Values estimated by a neural network (not simulated directly):

ML-r2SCAN+U run on ZrFeF₆ (R3̄, #148), paired Fe-on-Zr and Zr-on-Fe antisites, charge: 0 finished: energy to exchange two nearby atoms = 1.70 eV
ML-r2SCAN run on Nd3FeInSe7 (P63), (11-20) surface, from the bulk band edges (remark: 4f levels left out) finished: ionization potential = 3.95 eV
ML-r2SCAN run on Au₂AgMn (P4/mmm, #123) finished: resistivity at 300 K = 7.1 μΩ cm
ML-HSE06 + spin-orbit coupling run on ZnSe/Al₀.₂₅Ga₀.₇₅As₀.₈₁₂₅Sb₀.₁₈₇₅, (001) orientation, at the in-plane lattice constant of GaAs (remark: this method failed a lab check) finished: hole barrier from the first layer into the second = -1.12 eV
ML-r2SCAN run on ZnSb₂ (Pna2₁, #33), temperature: 300 finished: mean lattice thermal conductivity with one isotope of each element at 300 K by the Boltzmann equation in r2SCAN = 7.1 W/(m K)
ML-r2SCAN run on InGaP₂(110) with a ScSi overlayer finished: interface energy = -0.29 J/m²
ML-r2SCAN+rVV10 run on SnTi₁₅S₃₂ (R3̄m, #166) finished: formation energy = -1.43 eV/atom
ML-r2SCAN run on DySi₂Ga₄ (101) surface (I4/mmm, #139) finished: surface energy = 0.74 J/m2
ML-r2SCAN+rVV10 with HSE06 band edges run on MnPt(110) (P4/mmm) on a LaCuOSe(102) (P4/nmm) substrate (remark: this method failed a lab check) finished: electron barrier = 1.72 eV
ML-r2SCAN+rVV10 run on LaPb₃(111) (Pm3̄m)/InGaO₃(0001) (P6₃/mmc) (remark: this method failed a lab check) finished: work of separation = 1.44 J/m²
ML-r2SCAN with HSE06's shift run on amorphous Ti83Y17 oxide (remark: a learned potential made the glass; this method failed a lab check) finished: predicted Tauc gap = 4.10 eV
ML-r2SCAN+rVV10 run on Ni(001)/Hf-terminated HfB₂(0001) stack (remark: this method failed a lab check) finished: work of separation = 5.51 J/m²
ML-r2SCAN+rVV10 run on Bi(0001)/TaN-terminated Ta₂N(112̄1) stack (remark: this method failed a lab check) finished: work of separation = 1.48 J/m²
ML-r2SCAN with HSE06's shift run on non-crystalline SiO₂-B₂O₃-K₂O (molar ratio 68.4:15.8:15.8) (remark: a learned potential made the glass; this method failed a lab check) finished: predicted Tauc gap = 6.67 eV
ML-r2SCAN run on AlMo₆V₂ (C2/m, #12) finished: shear modulus = 95 GPa
an ML model of a learned potential run on non-crystalline SiO₂-Y₂O₃-MgO (molar ratio 71:18.3:10.7) finished: density = 3.28 g/cm³